Surrogate-model predictions (not calculations):

AlFeGe2HoO7 (space group R3m, rhombohedral)
functional: ML-r2SCAN meta-GGA
electronic permittivity by r2SCAN: 4.23

Hf2NaS6Sc (space group P-31m, trigonal)
functional: ML-r2SCAN meta-GGA
electronic permittivity by r2SCAN: 5.97

Ga2O7Y2Zn (space group Pnnm, orthorhombic)
functional: ML-HSE06 hybrid DFT
electronic permittivity: 3.54

MnO6S2Sr (space group P2_1/c, monoclinic)
functional: ML-r²SCAN+U and HSE06
electronic permittivity: 2.71

C13H18N8 (space group P-1, triclinic)
functional: ML-HSE06 hybrid DFT
electronic permittivity: 2.73

KPaO3 (space group Pm-3m)
functional: ML-HSE06 hybrid DFT
electronic permittivity: 3.74

Ca2O7Ta2 (space group C2/m, monoclinic)
functional: ML-r2SCAN meta-GGA
electronic permittivity: 3.24

CaLi17NaO13S (space group Cc, monoclinic)
functional: ML-r2SCAN meta-GGA
electronic permittivity by r2SCAN: 2.76

CdNiAl4O8 (space group R3m)
functional: ML-HSE06 hybrid DFT
electronic permittivity: 3.32

Ba2CoInO5 (space group Imma, orthorhombic)
functional: ML-HSE06 hybrid DFT
electronic permittivity: 4.33

Bi15FeV16O64 (space group I-4m2)
functional: ML-HSE06 hybrid DFT
electronic permittivity: 4.95

SnGe3S8 (space group C2)
functional: ML-r2SCAN meta-GGA
electronic permittivity: 5.49

MgMo2O7 (space group P21)
functional: ML-HSE06 hybrid DFT
electronic permittivity: 2.72

La2O7Zr2 (space group P2_1/c, monoclinic)
functional: ML-HSE06, on the structure from r²SCAN
electronic permittivity: 3.92

Al5BiO5 (space group R3, rhombohedral)
functional: ML-r2SCAN meta-GGA
electronic permittivity by r2SCAN: 5.10

ordered Ba1.5Sr0.5PuCu2S5 (space group Ima2, orthorhombic)
functional: ML-HSE06 hybrid DFT
electronic permittivity: 6.88